Surrogate-model predictions

[ML-r²SCAN+rVV10] tetragonal AgAuF₄(101)/tetragonal GeO₂(110) interface: W_sep = 0.85 J m-2
[ML-r²SCAN+rVV10] cubic HoTl(111)/cubic MgPd(111) interface: W_sep = 2.63 J m-2
[ML-r²SCAN+rVV10] hexagonal WS₂(0001)/rhombohedral SrCN₂(112̄0) interface: W_sep = 0.39 J m-2
[ML-r²SCAN+rVV10] cubic SrHg(111)/hexagonal Sc₂O₂S(0001) interface (remark: this method failed a lab check: work of separation): W_sep = 0.74 J m-2
[ML-r²SCAN+rVV10] hexagonal Hf₂S(0001)/orthorhombic Mo₂C(101) interface: W_sep = 5.13 J m-2
[ML-r²SCAN+rVV10] cubic Ti₃AlN(100)/cubic Cs₂SnCl₆(110) interface (remark: this method failed a lab check: work of separation): W_sep = 1.41 J m-2
[ML-r²SCAN+rVV10] TaN(112̄0) (P6̄m2)/monoclinic ZnWO₄(010) interface (remark: this method failed a lab check: work of separation): W_sep = 2.38 J m-2
[ML-r²SCAN+rVV10] cubic PrCd(110)/cubic TiW(111) [bcc (111)] interface: W_sep = 3.02 J m-2
[ML-r²SCAN+rVV10] tetragonal MoSi₂(110)/cubic ZnSe(111)A interface (remark: this method failed a lab check: work of separation): W_sep = 1.09 J m-2
[ML-r²SCAN+rVV10] cubic Ir(100)/tetragonal V₅Si₃(110) interface: W_sep = 6.13 J m-2
[ML-r²SCAN+rVV10] Fm-3m NbC(100) on Fm-3m Au(100): W_sep = 1.98 J m-2
[ML-r²SCAN+rVV10] tetragonal PrOBr(001)/orthorhombic KO(111) interface: W_sep = 0.19 J m-2
[ML-r²SCAN+rVV10] P6/mmm VB2(10-12) on Fm-3m Fe3Al(100): W_sep = 5.51 J m-2
[ML-r²SCAN+rVV10] rhombohedral Ca₂Pt₃O₈(0001)/rhombohedral NiCl₂(0001) interface: W_sep = 0.53 J m-2
[ML-r²SCAN+rVV10] orthorhombic TaNi₃(010)/orthorhombic Cr₃C(010) interface: W_sep = 6.01 J m-2
[ML-r²SCAN+rVV10] Fm-3m Ag(100) on Cc Cu2GeS3(010) (remark: this method failed a lab check: work of separation): W_sep = 1.26 J m-2
[ML-r²SCAN+rVV10] Mg(0001)–zircon-type HfSiO₄(101) interface (remark: this method failed a lab check: a work of adhesion's change between two substrates): W_sep = 1.31 J m-2
[ML-r²SCAN+rVV10] cubic YH₂(111)/hexagonal CuS(0001) interface: W_sep = 3.32 J m-2
[ML-r²SCAN+rVV10] cubic HfN(100)/tetragonal CaWO₄(001) interface (remark: this method failed a lab check: work of separation): W_sep = 1.74 J m-2
[ML-r²SCAN+rVV10] hexagonal TaB₂(101̄2)/orthorhombic TiSi(001) interface: W_sep = 4.43 J m-2
[ML-r²SCAN+rVV10] cubic Ag(111)/tetragonal Ni₃P(110) interface: W_sep = 2.09 J m-2
[ML-r²SCAN+rVV10] monoclinic MoTe₂(001)/tetragonal Pr₂O₂Te(103) interface (remark: this method failed a lab check: work of separation): W_sep = 0.44 J m-2
[ML-r²SCAN+rVV10] cubic ZrC(100)/tetragonal MnGa(001) interface: W_sep = 2.72 J m-2
[ML-r²SCAN+rVV10] hexagonal Mo₂GaC(0001)/orthorhombic MoGe₂(001) interface: W_sep = 4.28 J m-2